amorphous Si48Mg31P21 oxide by ML-r2SCAN with HSE06's shift (remark: a learned potential made the glass; this method failed a lab check) => estimated band gap energy by the Tauc method 6.74 eV
aluminum(110)/1L-α-In2Se3 (octahedral indium down) by ML-r2SCAN+rVV10 => rigid work of separation 1.70 J m-2
indium phosphide (110) (F-43m) covered by NbBO4(100) (I41/amd) by ML-r2SCAN+rVV10 with HSE06 band edges => barrier height for holes going from NbBO4 to InP -2.82 eV
K3LaBi2Se6 in C2/m, no. 12 by ML-r2SCAN+rVV10 => m_e* 0.51 m_e
NiZn on Ge(110) by ML-r²SCAN => interface energy 0.77 J m-2
interface between vanadium digermanide and β-Ga2O3(100) by ML-r2SCAN with HSE06 band edges (remark: this method failed a lab check) => barrier height Φ_Bn 0.61 eV
Al2SiS in I-42d, no. 122 by ML-r²SCAN => optical permittivity ε_opt 8.6
La4MgTe7 in Cm by ML-r²SCAN => shear modulus G 20.2 GPa
CuAu(101)/tantalum pentoxide (110) interface by ML-r2SCAN+rVV10 with HSE06 band edges => barrier height Φ_Bn 2.17 eV
K7O2ICl2 in I4/mmm, no. 139, neutral oxygen vacancy, O-rich by ML-r2SCAN+rVV10 => defect formation enthalpy ΔH_f 3.94 eV
In(101) on Ta-ended Ta2AlC(0001) (211 MAX structure) by ML-r2SCAN+rVV10 (remark: this method failed a lab check) => ideal work of separation 3.16 J m-2
KxNa1−xNbO3 (x = 0.5)/lanthanum scandate heterojunction grown on KTa0.75Nb0.25O3(001) by an ML model of a dielectric-dependent hybrid with spin–orbit coupling (remark: this method failed a lab check) => barrier height for electrons going from K0.5Na0.5NbO3 to LaScO3 3.19 eV
Cu2ZnHfS4 in I-42m, no. 121 by ML-r²SCAN => average lattice thermal conductivity κ_L at 300 K without isotope scattering (Boltzmann transport equation, r2SCAN) 3.9 W m-1 K-1
Na2Sr2Zn2SnS7 in P1 by ML-r²SCAN (remark: without LO-TO splitting) => top zone-centre optical mode 371 cm-1
InGa3O6 (11-22) surface in P63/mcm, no. 193 by ML-r2SCAN+U => surface energy per unit area 1.36 J m-2
Ag3VS4 in I-42m, no. 121 by ML-HSE => estimated energy gap 1.40 eV